Surrogate-model predictions

P42/mnm NiF2(101) on R-3 La4Ti3O12(01-12) / estimated r²SCAN+rVV10 / work of separation (WoS): 1.46 J/m²
Ru (10-10) on top of Fe3O4 (100) / estimated r²SCAN+rVV10 / work of separation (WoS): 3.55 J/m²
IrGe4 (10-11) on top of AuI (001) / estimated r²SCAN+rVV10 (remark: this method failed a lab check: work of separation) / work of separation (WoS): 0.31 J/m²
MnPd (001) on top of KTaO3 (100) / estimated r²SCAN+rVV10 (remark: this method failed a lab check: work of separation) / work of separation (WoS): 0.75 J/m²
I4/mcm Cr5B3(101) on I4/mmm K2MgH4(001) / estimated r²SCAN+rVV10 (remark: this method failed a lab check: work of separation) / work of separation (WoS): 0.77 J/m²
CrN (100) on top of CuRhO2 (10-11) / estimated r²SCAN+rVV10 / work of separation (WoS): 2.29 J/m²
Ti4O5 (001) on top of NaBr (100) / estimated r²SCAN+rVV10 (remark: this method failed a lab check: work of separation) / work of separation (WoS): 0.6 J/m²
Rh (111)–Ti-terminated 312 MAX-type Ti3AlC2 (0001) interface / estimated r²SCAN+rVV10 (remark: this method has passed no lab check, and failed one on pairs that react) / interfacial cleavage energy: 5.96 J/m²
YRh2 (111) on top of RbTbS2 (10-14) / estimated r²SCAN+rVV10 (remark: this method failed a lab check: work of separation) / work of separation (WoS): 1.61 J/m²
YH2 (111) on top of OsAl2 (101) / estimated r²SCAN+rVV10 (remark: this method failed a lab check: work of separation) / work of separation (WoS): 1.93 J/m²
Pm-3m ScAl3(111) on Fd-3m SrPd2(111) / estimated r²SCAN+rVV10 / work of separation (WoS): 2.43 J/m²
fcc Co (111) on top of FeAl3Si2 (001) / estimated r²SCAN+rVV10 / work of separation (WoS): 3.75 J/m²
hexagonal C (0001) on top of HoTl (110) / estimated r²SCAN+rVV10 / work of separation (WoS): 0.77 J/m²
LuIr2 (100) on top of LaCuO3 (01-12) / estimated r²SCAN+rVV10 / work of separation (WoS): 5.22 J/m²
Pm-3m FeNi3(100) on P63/m Nb3Te4(10-10) / estimated r²SCAN+rVV10 / work of separation (WoS): 2.22 J/m²
Ag (100) on top of LuIr2 (110) / estimated r²SCAN+rVV10 / work of separation (WoS): 2.66 J/m²
LaMg3 (110) on top of Cu3NbS4 (100) / estimated r²SCAN+rVV10 (remark: this method failed a lab check: work of separation) / work of separation (WoS): 1.31 J/m²
SrWO4 (001) on top of MoO3 (100) / estimated r²SCAN+rVV10 / work of separation (WoS): 0.46 J/m²
I4/mmm Pt2Si(112) on Pnma SrZrO3(001) / estimated r²SCAN+rVV10 (remark: this method failed a lab check: work of separation) / work of separation (WoS): 1.39 J/m²
LaOBr (001) on top of Sr3V2O8 (0001) / estimated r²SCAN+rVV10 / work of separation (WoS): 0.28 J/m²
LiPd (10-10) on top of YGe3 (010) / estimated r²SCAN+rVV10 / work of separation (WoS): 3.11 J/m²
Pb (111) on top of RbBr (100) / estimated r²SCAN+rVV10 (remark: this method failed a lab check: work of separation) / work of separation (WoS): 0.24 J/m²
Co2FeAl (111) on top of LaRh2 (111) / estimated r²SCAN+rVV10 / work of separation (WoS): 3.07 J/m²
V3Sb (100) on top of Tl2PtCl6 (100) / estimated r²SCAN+rVV10 (remark: this method failed a lab check: work of separation) / work of separation (WoS): 1.68 J/m²